# Machine-learning estimates for materials that may not exist

Crystal & Space group & System & Theory & Remark & Result \\
\hline
HfTa2Au3 & P4/nmm & (001) surface & ML-r²SCAN+D4 & - & vacuum work function 4.75 eV \\
Cs$_3$ZnH$_5$ (cesium zinc hydride) & I4/mcm, No. 140 & (100) surface plane, from the bulk band edges & ML-HSE & - & ionization energy 3.68 eV \\
CrSeI(11$\bar{2}$0) & P6, No. 168 & - & ML-r²SCAN+rVV10 & - & surface energy per unit area 0.58 J/m^2 \\
amorphous SiO2/HfO2 with an oxide layer of 75% Y and 25% Ac & - & - & ML-r²SCAN & a learned potential made the glass; this method failed a lab check; the HfO2 is largely crystalline & ΔV$_T$ -0.459 V \\
CrRhAs2 & Pmn21 & - & ML-r²SCAN & - & Drude plasma energy ħΩ_p 3.09 eV \\
Cr-Ni-Ir compound CrNi$_2$Ir & P4$_2$/mmc, No. 131 & (001) surface plane & ML-RPBE & - & E$_{ads}$(N) from RPBE -0.71 eV \\
SrLuN$_2$ (strontium lutetium nitride) & P4/nmm, No. 129 & - & ML-r²SCAN & - & average linear thermal expansion coefficient at 300 K 10.1 10⁻⁶/K \\
PtSi$_3$O$_8$ & Cmmm, No. 65 & - & ML-HSE & - & predicted band gap 3.79 eV \\
Fe-Ru-Ir compound Fe$_2$Ru$_3$Ir$_7$ & Fmmm, No. 69 & - & ML-r²SCAN & - & Drude plasma energy ħΩ_p 3.94 eV \\
non-crystalline Ta$_{20.8}$Mg$_{7.1}$Si$_{3.2}$Y$_{1.3}$O$_{67.5}$ & - & - & ML-r²SCAN & a learned potential made the glass & formation energy per atom (ΔE$_f$) -2.97 eV per atom \\
two-layer Sb$_2$S$_2$O & - & - & ML-r²SCAN+rVV10 & this method failed a lab check & energy per unit area required to separate the layers 0.352 J/m^2 \\
MgRh3B & Pm-3m & - & ML-r²SCAN & - & Drude plasma energy ħΩ_p 4.55 eV \\
C8H10CoN4O6Se2 & P-1 & - & ML-r²SCAN+rVV10 and HSE06 & - & static dielectric constant ε$_0$ 4.79 \\
Au$_3$NbSe$_4$ (gold niobium selenide) & P$\bar{4}$3m, No. 215 & (100) surface plane & ML-r²SCAN+rVV10 & - & ionization energy 4.62 eV \\
Am$_6$Np$_3$Ta$_8$O$_{20}$ (americium neptunium tantalum oxide) & Pmmn, No. 59 & - & ML-r²SCAN & - & shear elastic modulus 88 GPa \\
P3121 IrGe4(10-10) on P21/c Ba2TiO4(001), fit 2 & - & - & ML-r²SCAN+rVV10 & this method failed a lab check & work per unit area to separate the interface into two free surfaces 1.11 J/m^2 \\
iridium(001) in contact with molybdenum mononitride (10$\bar{1}$0) & - & - & ML-r²SCAN+rVV10 & this method failed a lab check & reversible work per unit area to separate the interface into two free surfaces 3.96 J/m^2 \\
Ti$_3$Sb/gallium antimonide (001) & - & - & ML-r²SCAN & - & specific interface energy γ$_i$ 0.41 J/m^2 \\
SnCd$_{30}$Se$_{21}$Te$_{11}$ & Cm, No. 8 & - & ML-HSE & - & predicted band gap 1.11 eV \\
amorphous Al77Sr17Si6 oxynitride with 46% N & - & - & ML-r²SCAN+rVV10 & a learned potential made the glass & formation energy per atom (E$_{form}$) -2.31 eV per atom \\
Rb2PtCl6 & Fm-3m & - & ML-r²SCAN+rVV10 & - & enthalpy of formation -1.55 eV per atom \\
CoHfS$_3$ (cobalt hafnium sulfide) & R$\bar{3}$m, No. 166 & - & ML-r²SCAN+rVV10 & - & predicted band gap 0.07 eV \\
Nb-Pd-Rh-Au compound Nb$_{12}$PdRh$_2$Au & Amm2, No. 38 & - & ML-r²SCAN & - & predicted band gap 0.00 eV \\
V4Mo5 & I4/mmm & (110) surface & an ML model of the study of adsorption in HSE06 (starting from r²SCAN's structures) & - & E$_{ad}$ of O using HSE06 -2.31 eV \\